To the reader: each result here is what a machine-learned model estimates the named functional would give, not a calculation or measurement. Some random noise has been added.

The segregation energy for palladium at an interstitial site at the Si (100) face beneath a layer of Cr (bcc) (remark: an idealized interface), according to ML-estimated DFT-r2SCAN, is about -1.6 eV.
What does ML-estimated r2SCAN+rVV10 give for the impurity-modified work of separation of a layer of Au (111) on a substrate of SiC (110) (zinc blende structure) with a sheet density of 1.2e15 hydrogen atoms per cm² sandwiched between them (remark: this method failed its lab check)? 0.2 J m⁻².
The table lists the ML-estimated r2SCAN+rVV10 relaxed separation energy per unit area for an overlayer of Fe (110) on TiN (001) (rock salt structure) with 5.6e14 chlorine atoms per square centimetre at the buried interface (remark: this method has passed no lab check, and failed one on pairs that react) as about 0.4 J m⁻².
For the fluorine interstitial located at the Si (111)/WNi4 boundary (remark: an idealized interface), we find the ML-estimated DFT-r2SCAN segregation energy to be -1.3 eV.
The table lists the ML-estimated DFT-r2SCAN solute segregation energy (energy with the dopant at its preferred interface site less that with it in the semiconductor) for an interstitial zinc atom located at the SiGe (100)/Y3Au2 boundary (remark: an idealized interface) as about -2.15 eV.
Going by ML-estimated DFT-HSE06, the pairing energy (neutral pair from neutral constituents, > 0 is attractive) for the Si–Ni complex (Si_S–Niᵢ) in 2H-tungsten disulfide (P6₃/mmc, #194) should be about 1.8 eV.
Note that the ML-estimated DFT-r2SCAN interfacial segregation energy (energy at the preferred interface site, taking the semiconductor interior as zero) for one chlorine atom in an interstitial position at the interface that SiGe3 (001) forms with Al0.7Ca0.3O1.35 (remark: an idealized interface; a learned potential made the glass) is about -2.94 eV.
